* ErTi3Si2 in P63/mmc: ML-DFT-r2SCAN D_calc 5.7 g/cm^3